Crystal, Functional, Remark, Static dielectric constant
Ge26Se47Te27 glass, ML-r²SCAN, a learned potential made the glass, 12.0
Ti0.48Zr0.28La0.24O1.88 glass, ML-r²SCAN, a learned potential made the glass, 26.0
Al0.39Ti0.33La0.28O1.665 glass, ML-r²SCAN, a learned potential made the glass, 18.2
amorphous Al60Si22Y18 oxide, ML-r²SCAN, a learned potential made the glass, 9.0
amorphous Si43Y32Al25 oxynitride with 40% N, ML-r²SCAN, a learned potential made the glass, 11.8
Y0.38Ti0.33La0.22Sc0.07O1.665 glass, ML-r²SCAN, a learned potential made the glass, 22.2
amorphous Zn82Hf18 oxide, ML-r²SCAN, a learned potential made the glass, 14.4
Si0.7Y0.11B0.1Zr0.09O1.895 glass, ML-r²SCAN, a learned potential made the glass, 5.81
Al0.78Ge0.22O1.61 glass, ML-r²SCAN, a learned potential made the glass, 8.9
Si0.57B0.3Li0.08P0.05O1.755 glass, ML-r²SCAN, a learned potential made the glass, 4.05
Y0.81Al0.19OxNy glass (N/(N+O) = 0.28), ML-r²SCAN, a learned potential made the glass, 18.7
Ta0.94Te0.06O2.47 glass, ML-r²SCAN, a learned potential made the glass, 19.5
Sn0.71Al0.21W0.08O1.975 glass, ML-r²SCAN, a learned potential made the glass, 13.6
Si0.65Zr0.3Ca0.05OxNy glass (N/(N+O) = 0.37), ML-r²SCAN, a learned potential made the glass, 11.0
amorphous In19Se70Te11, ML-r²SCAN, a learned potential made the glass, 18.2
TiOxNy glass (N/(N+O) = 0.43), ML-r²SCAN, a learned potential made the glass, 36.6